Values estimated by a neural network for real and hypothetical materials.

Calculations on PaSr2Rb3Se6 (C2/m, no. 12) with ML-r2SCAN+rVV10 yield an estimated Eg of 2.04 eV.